Predictions of a model fitted to DFT for known or invented materials:

According to ML-r2SCAN+rVV10 with HSE06 band edges, P$\bar{6}$m2 TaN(10$\bar{1}$1) on P$\bar{3}$m1 AgScSe$_2$(10$\bar{1}$2) (remark: this method failed a lab check) has an n-type barrier height of 0.30 eV. According to ML-r2SCAN+rVV10 with HSE06 band edges, Pm-3m ScPt(110) on Pbcm TlF(100) (remark: this method failed a lab check) has an n-type barrier height of 0.37 eV. According to ML-r2SCAN, Se at infinite dilution in fcc zinc has a heat of solution with respect to the pure elemental solute of 0.70 eV. At the ML-r2SCAN level, the (115) face of Cu$_2$BaAs$_4$ (Fddd, no. 70) shows an electron work function of 4.01 eV. At the ML-r2SCAN level, Mn at infinite dilution in Ir (iridium) (Fm$\bar{3}$m, no. 225) shows a heat of solution with respect to the pure elemental solute of -0.92 eV. According to ML-r2SCAN+rVV10 with HSE06 band edges, the interface between Zr(0001) and TiO$_2$(110) (rutile type) has an n-type barrier height of 0.30 eV. According to ML-r2SCAN, Pt$_2$Sc$_2$Mg$_5$N$_{13}$ (Cmcm, no. 63) has a shear modulus of 65 GPa. At the ML-r2SCAN level, amorphous magnesium silicon strontium oxide (Mg$_{0.61}$Si$_{0.23}$Sr$_{0.16}$O$_{1.23}$) (remark: a learned potential made the glass) shows a ΔE$_{form}$ of -2.97 eV per atom.